Throughout this document, values are a machine-learned model's estimates of what the named functional would produce, not calculations or measurements. Some random noise has been added.

Q: What is the surrogate HSE06 pair binding energy for B occupying one Ge site adjacent to the S interstitial in GeO2 (P42/mnm) (remark: all defects neutral)? A: 4.0 eV.
If surrogate HSE06 is used for Hf0.5Zr0.5O2 in hafnia's polar orthorhombic form, with Hf and Zr in alternate (001) planes with Sb at a site normally held by O sitting right next to an empty O lattice site, the resulting neutral-state binding energy is 4.0 eV.
Using surrogate HSE06, we find that the pair binding strength (energy by which the neutral pair lies below its separate neutral constituents) for Se occupying one N site next to the In-on-Ga substitution in wurtzite GaN is about 0.4 eV.
Within the surrogate HSE06 approximation, the defect binding energy (pair and separate parts all uncharged, positive means bound) for a single Li atom replacing Ga adjacent to Be occupying one Ga site in GaAs (F-43m) takes the value 0.7 eV.
The predicted pairwise binding energy for the Al-on-Mo substitution adjacent to Sc at an interstitial site in bulk 2H-MoS2 (remark: all defects neutral), using surrogate HSE06, is 1.71 eV.
The surrogate HSE06 prediction for the pair binding energy (energy of the isolated neutral defects minus that of the neutral pair) of a single C atom replacing As directly beside an extra Cl atom between lattice sites in AlAs is about 1.0 eV.
